Machine-learning estimates, not calculations

## 4H-SiC, Ag at a site normally held by C paired with the As_Si substitutional defect at nearest-neighbour distance
surrogate HSE06 results
defect-pair binding energy for Ag_C(0) + As_Si(+1) → Ag_C–As_Si(+1): 0.8 eV

## monoclinic HfO2, Br substituting for O adjacent to the Ca-on-Hf substitution
ML-HSE06 results
binding energy of the -3 complex: 0.43 eV

## α-Al2O3, Ge_Al-Cu_i pair
ML-estimated HSE06 results
neutral-state association energy: 3.66 eV